Estimates, from a fitted model

For each compound: ML-estimated band gap [eV]; ML-estimated dielectric constant; ML-estimated formation enthalpy [eV per atom]
W2O4Cl5 3.01 7.2 -1.5
MoSn2O5 2.28 23 -1.8
Zn0.99Mn0.01In2Te4 1.45 12 -0.46
CuIr0.9Au0.1F6 1.47 5.7 -1.6
Co3W(ClS2)3 1.32 7.9 -0.69
MgSiAg2Se4 2.50 8 -0.63
SeCl6 2.54 5.1 -0.31
ScCuPb0.009Ca0.021O2 3.91 12 -2.7
LiGaSiSe4 3.08 9 -0.9
BaMg2As2 1.55 14 -1.1
Cs2DyMg2Te6Tl3 1.57 14 -1.0
Ba3SiCl2 0.88 16 -1.7
K0.8Na0.2BrO3 5.43 6.4 -0.75
Ta2O4.54S0.46 3.09 31 -2.9
Y2.9Tb0.1NiAlS7 1.75 14 -1.8
Sn0.81Ge0.19Se 0.89 34 -0.41